Neural-network predictions for known or invented materials (not calculations).

## Y13MgC4 (R-3m, no. 166), point defect V_Y×, Y-rich chemical potentials
ML-r2SCAN results
defect formation enthalpy ΔHf: 1.97 eV

## Nb (P63/mmc, no. 194), dilute Zr impurity
ML-r2SCAN results
solution energy E_sol (elemental solute reference): 0.29 eV

## RaEuF5 (C2/c, no. 15), point defect V_Eu
ML-HSE06 results
remark: further charges may be stable
trap level Et − Ev (-/0): 2.56 eV

## Na4TeO5 (P-1, no. 2), (001) facet
ML-r2SCAN results
E_surf: 0.72 J m⁻²

## CaSiO3 (C2/c), interstitial H
an ML model of the study of a defect (r2SCAN, against HSE06's band edges) results
remark: further charges may be stable
mid-gap defect formation energy in the most favourable chemical-potential limit: 1.10 eV

## Au(100) deposited on HfSe3(001)
ML-r2SCAN+rVV10 with HSE06 band edges results
remark: this method failed a lab check
Schottky barrier height for electrons: 0.18 eV

## Sc(0001) on ZnAl2O4(001) (spinel structure)
ML-r2SCAN+rVV10 with HSE06 band edges results
Schottky barrier height for electrons: 1.33 eV

## 1L Bi2Se3 on a Cu(111) electrode
ML-r2SCAN+rVV10 results
unrelaxed work of adhesion: 1.09 J m⁻²

## melt-quenched amorphous B:H (78 at.% B and 22 at.% H, 2.223 g/cm3)
ML-r2SCAN+rVV10 results
remark: a learned potential made the glass
modulus of elasticity: 304 GPa

## AgNbO3/AgTa0.5Sb0.5O3 heterojunction, strained to Ca0.5Pb0.5Zr0.5Ge0.5O3 (001)
an ML model of a dielectric-dependent hybrid + SOC results
remark: this method failed a lab check
hole barrier from AgNbO3 into AgTa0.5Sb0.5O3: 0.51 eV

## Ca2SiS4 (Ama2, no. 40), point defect V_Ca
ML-r2SCAN with HSE06 band edges results
remark: further charges may be stable
trap level Et − Ev (-/0): 1.00 eV

## Y(0001) coating on Pt2Si(100)
ML-r2SCAN+rVV10 results
remark: this method failed a lab check
separation work: 3.97 J m⁻²

## Zn2SnSiP4 (I-4, no. 82), point defect Gd_Zn, growth conditions giving the lowest defect formation energy
ML-r2SCAN with HSE06 band edges results
remark: further charges may be stable
energy of defect formation with the Fermi level at the gap centre: 2.02 eV

## BiScO3/Ca0.5Pb0.5Sn0.75Ge0.25O3 on Ba0.5Pb0.5TiO3(001)
an ML model of a dielectric-dependent hybrid + SOC results
remark: this method failed a lab check
electron barrier from BiScO3 into Ca0.5Pb0.5Sn0.75Ge0.25O3: -0.67 eV

## Al0.625Ga0.375As/MgS0.25Se0.6875Te0.0625 heterojunction, strained to InP (110)
ML-HSE06 + SOC results
remark: this method failed a lab check
hole barrier from Al0.625Ga0.375As into MgS0.25Se0.6875Te0.0625: 1.53 eV

## Ge0.875Sn0.125/Si0.28125Ge0.71875 heterojunction, strained to Ge (110)
ML-HSE06 + SOC results
remark: this method failed a lab check
electron barrier from Ge0.875Sn0.125 into Si0.28125Ge0.71875: 0.15 eV

## Be3Co on amorphous Al2O3
ML-r2SCAN results
remark: a learned potential made the glass
unrelaxed W_sep: 2.79 J m⁻²

## In0.3125Ga0.6875As0.3125Sb0.6875/In0.3125Al0.625Ga0.0625As0.375Sb0.625 heterojunction, strained to InAs (110)
ML-HSE06 + SOC results
remark: this method failed a lab check
hole barrier from In0.3125Ga0.6875As0.3125Sb0.6875 into In0.3125Al0.625Ga0.0625As0.375Sb0.625: 0.32 eV

## Ta3Mn2Ge (P4/mmm, no. 123)
ML-r2SCAN results
shear modulus μ: 103 GPa

## MgSn6Ge7Se14 (R3, no. 146)
ML-r2SCAN+rVV10 results
static dielectric constant κ: 70

## Fm-3m Ni(111) on R-3 In6WO12(0001)
ML-r2SCAN+rVV10 with HSE06 band edges results
remark: this method failed a lab check
Schottky barrier height for electrons: 0.35 eV

## NaInS2(10-14) on Sb2Te(0001)
ML-r2SCAN+rVV10 results
remark: this method failed a lab check
ideal work of separation (W_sep): 0.35 J m⁻²

## In0.4375Ga0.5625As/In0.5Al0.4375Ga0.0625As heterojunction, strained to In0.3125Ga0.6875As (001)
ML-HSE06 + SOC results
remark: this method failed a lab check
electron barrier from In0.4375Ga0.5625As into In0.5Al0.4375Ga0.0625As: 0.39 eV

## SiGe(110)–RhGa interface
ML-r2SCAN results
interface energy per unit area: 0.52 J m⁻²

## GaSb(110)–NbPtSi interface
ML-r2SCAN with HSE06 band edges results
remark: this method failed a lab check
Schottky barrier height for electrons: 0.35 eV

## YHfZn17 (R-3, no. 148)
ML-r2SCAN results
plasma frequency: 4.01 eV

## Co2FeIn (Fm-3m), Fe and In on each other's sites, charge: 0
ML-r2SCAN results
swap energy ΔE_swap for two nearby atoms: 0.41 eV

## Li6Ti2TePt3O12 (P4/nmm, no. 129)
ML-r2SCAN results
effective hole mass: 1.49 mₑ

## melt-quenched amorphous Si–Ta–O (18.7 at.% Si, 12.5 at.% Ta and 68.8 at.% O)
ML-r2SCAN results
remark: a learned potential made the glass
estimated energy gap including band tails: 4.08 eV

## AlCdSO (P1, no. 1), 300 K
ML-r2SCAN+rVV10 results
lattice thermal conductivity κ_pure of isotopically pure material: 4.0 W/(m·K)

## amorphous Te24As26Se50
ML-r2SCAN+D3 results
remark: a learned potential made the glass
E_form: 0.03 eV atom⁻¹

## Si(001)–Cr3Ga interface, with segregated Be
ML-r2SCAN with HSE06 band edges results
remark: this method failed a lab check
Schottky barrier height for electrons: 0.52 eV